| Formula | Theory | Remark | Result |
|---|---|---|---|
| BiInO3/Ba0.5Pb0.5TiO3 interface grown on SrSnO3(001) | an ML model of a dielectric-dependent hybrid with spin–orbit coupling | this method failed a lab check | CBM of Ba0.5Pb0.5TiO3 relative to BiInO3 -0.9 eV |
| PbTiO3/NaNb0.75Sb0.25O3 interface grown on K0.5Ag0.5TaO3(001) | an ML model of a dielectric-dependent hybrid with spin–orbit coupling | this method failed a lab check | CBM of NaNb0.75Sb0.25O3 relative to PbTiO3 -0.2 eV |
| BiScO3/LaGaO3 interface grown on KNbO3(001) | an ML model of a dielectric-dependent hybrid with spin–orbit coupling | this method failed a lab check | CBM of LaGaO3 relative to BiScO3 1.1 eV |
| Y0.5Bi0.5LuO3/BaSnO3 on KTa0.25Nb0.75O3(001) | an ML model of a dielectric-dependent hybrid with spin–orbit coupling | this method failed a lab check | CBM of BaSnO3 relative to Y0.5Bi0.5LuO3 -2.4 eV |
| SrHfO3/LaYO3 interface grown on LSAT(001) | an ML model of a dielectric-dependent hybrid with spin–orbit coupling | this method failed a lab check | CBM of LaYO3 relative to SrHfO3 1.0 eV |
| LaSc0.75In0.25O3/KTaO3 interface grown on YInO3(001) | an ML model of a dielectric-dependent hybrid with spin–orbit coupling | this method failed a lab check | CBM of KTaO3 relative to LaSc0.75In0.25O3 -2.8 eV |
| SrTiO3/BiScO3 on KNbO3(001) | an ML model of a dielectric-dependent hybrid with spin–orbit coupling | this method failed a lab check | CBM of BiScO3 relative to SrTiO3 0.7 eV |
| β-Al1.25In0.25Ga0.5O3/β-Al1.25Ga0.75O3 on β-Al0.75Ga1.25O3(010) | an ML model of a dielectric-dependent hybrid with spin–orbit coupling | this method failed a lab check | CBM of β-Al1.25Ga0.75O3 relative to β-Al1.25In0.25Ga0.5O3 0.6 eV |
| PbHfO3/LiNbO3 interface grown on K0.5Na0.5Ta0.75Nb0.25O3(001) | an ML model of a dielectric-dependent hybrid with spin–orbit coupling | this method failed a lab check | CBM of LiNbO3 relative to PbHfO3 -0.1 eV |
| β-(Al0.25Ga0.75)2O3/β-Al0.75In0.5Ga0.75O3 interface grown on β-Al1.5In0.25Ga0.25O3(001) | an ML model of a dielectric-dependent hybrid with spin–orbit coupling | this method failed a lab check | CBM of β-Al0.75In0.5Ga0.75O3 relative to β-Al0.5Ga1.5O3 -0.4 eV |
| LaGa0.75Sc0.25O3/AgNbO3 on LaScO3(001) | an ML model of a dielectric-dependent hybrid with spin–orbit coupling | this method failed a lab check | CBM of AgNbO3 relative to LaGa0.75Sc0.25O3 -3.1 eV |
| Ba0.5Ca0.5HfO3/SrSnO3 interface grown on La0.5Y0.5Ga0.25Sc0.75O3(001) | an ML model of a dielectric-dependent hybrid with spin–orbit coupling | this method failed a lab check | CBM of SrSnO3 relative to Ba0.5Ca0.5HfO3 -1.7 eV |
| β-Al0.75In0.5Ga0.75O3/β-Ga2O3 interface grown on β-Ga2O3(−201) | an ML model of a dielectric-dependent hybrid with spin–orbit coupling | this method failed a lab check | CBM of β-Ga2O3 relative to β-Al0.75In0.5Ga0.75O3 -0.2 eV |
| β-(Al0.625Ga0.375)2O3/β-(In0.25Ga0.75)2O3 interface grown on β-Ga2O3(010) | an ML model of a dielectric-dependent hybrid with spin–orbit coupling | this method failed a lab check | CBM of β-In0.5Ga1.5O3 relative to β-Al1.25Ga0.75O3 -1.8 eV |
| KNbO3/BiInO3 interface grown on SrZrO3(001) | an ML model of a dielectric-dependent hybrid with spin–orbit coupling | this method failed a lab check | CBM of BiInO3 relative to KNbO3 1.1 eV |
| β-AlGaO3/β-(Al0.75Ga0.25)2O3 interface grown on β-Al0.5In0.25Ga1.25O3(010) | an ML model of a dielectric-dependent hybrid with spin–orbit coupling | this method failed a lab check | CBM of β-Al1.5Ga0.5O3 relative to β-AlGaO3 0.4 eV |
| β-(Al0.625Ga0.375)2O3/β-(Al0.75Ga0.25)2O3 interface grown on β-AlIn0.25Ga0.75O3(−201) | an ML model of a dielectric-dependent hybrid with spin–orbit coupling | this method failed a lab check | CBM of β-Al1.5Ga0.5O3 relative to β-Al1.25Ga0.75O3 0.2 eV |
| LaInO3/LaAlO3 on LaAl0.25Sc0.75O3(001) | an ML model of a dielectric-dependent hybrid with spin–orbit coupling | this method failed a lab check | CBM of LaAlO3 relative to LaInO3 0.3 eV |
| SrSnO3/LaAl0.5Sc0.5O3 interface grown on Ca0.5Pb0.5SnO3(001) | an ML model of a dielectric-dependent hybrid with spin–orbit coupling | this method failed a lab check | CBM of LaAl0.5Sc0.5O3 relative to SrSnO3 2.5 eV |
| β-Al1.25In0.25Ga0.5O3/β-(Al0.125Ga0.875)2O3 interface grown on β-Al0.5In0.5GaO3(010) | an ML model of a dielectric-dependent hybrid with spin–orbit coupling | this method failed a lab check | CBM of β-Al0.25Ga1.75O3 relative to β-Al1.25In0.25Ga0.5O3 -0.5 eV |
| Ba0.5Sr0.5ZrO3/LaLuO3 interface grown on PbZr0.5Hf0.5O3(001) | an ML model of a dielectric-dependent hybrid with spin–orbit coupling | this method failed a lab check | CBM of LaLuO3 relative to Ba0.5Sr0.5ZrO3 1.8 eV |
| SrSnO3/Sr0.5Pb0.5TiO3 interface grown on SrTiO3(001) | an ML model of a dielectric-dependent hybrid with spin–orbit coupling | this method failed a lab check | CBM of Sr0.5Pb0.5TiO3 relative to SrSnO3 -0.4 eV |
| LaSc0.25Lu0.75O3/Ba0.5Ca0.5TiO3 on PbSnO3(001) | an ML model of a dielectric-dependent hybrid with spin–orbit coupling | this method failed a lab check | CBM of Ba0.5Ca0.5TiO3 relative to LaSc0.25Lu0.75O3 -3.3 eV |
| SrZr0.25Sn0.75O3/PbHf0.5Ge0.5O3 interface grown on CaHf0.25Ti0.75O3(001) | an ML model of a dielectric-dependent hybrid with spin–orbit coupling | this method failed a lab check | CBM of PbHf0.5Ge0.5O3 relative to SrZr0.25Sn0.75O3 -1.2 eV |
| LaGaO3/Ba0.5Pb0.5TiO3 on SrTiO3(001) | an ML model of a dielectric-dependent hybrid with spin–orbit coupling | this method failed a lab check | CBM of Ba0.5Pb0.5TiO3 relative to LaGaO3 -2.2 eV |
| PbTiO3/Y0.5Bi0.5Al0.25Sc0.75O3 interface grown on LaScO3(001) | an ML model of a dielectric-dependent hybrid with spin–orbit coupling | this method failed a lab check | CBM of Y0.5Bi0.5Al0.25Sc0.75O3 relative to PbTiO3 1.5 eV |
| β-AlIn0.5Ga0.5O3/β-(Al0.375Ga0.625)2O3 interface grown on β-Al1.5In0.5O3(001) | an ML model of a dielectric-dependent hybrid with spin–orbit coupling | this method failed a lab check | CBM of β-Al0.75Ga1.25O3 relative to β-AlIn0.5Ga0.5O3 0.5 eV |
| SrSnO3/CaZrO3 interface grown on Ba0.5Sr0.5Zr0.25Sn0.75O3(001) | an ML model of a dielectric-dependent hybrid with spin–orbit coupling | this method failed a lab check | CBM of CaZrO3 relative to SrSnO3 2.1 eV |
| β-(Al0.125Ga0.875)2O3/β-Al1.25In0.25Ga0.5O3 interface grown on β-AlGaO3(−201) | an ML model of a dielectric-dependent hybrid with spin–orbit coupling | this method failed a lab check | CBM of β-Al1.25In0.25Ga0.5O3 relative to β-Al0.25Ga1.75O3 0.6 eV |
| β-(Al0.75In0.25)2O3/β-AlIn0.5Ga0.5O3 interface grown on β-Al0.5In0.25Ga1.25O3(−201) | an ML model of a dielectric-dependent hybrid with spin–orbit coupling | this method failed a lab check | CBM of β-AlIn0.5Ga0.5O3 relative to β-Al1.5In0.5O3 -0.7 eV |
| β-(Al0.375Ga0.625)2O3/β-Al1.25In0.25Ga0.5O3 interface grown on β-In0.25Ga1.75O3(010) | an ML model of a dielectric-dependent hybrid with spin–orbit coupling | this method failed a lab check | CBM of β-Al1.25In0.25Ga0.5O3 relative to β-Al0.75Ga1.25O3 0.0 eV |
| KNb0.5Sb0.5O3/Ba0.5Pb0.5TiO3 on SrTiO3(001) | an ML model of a dielectric-dependent hybrid with spin–orbit coupling | this method failed a lab check | CBM of Ba0.5Pb0.5TiO3 relative to KNb0.5Sb0.5O3 -1.0 eV |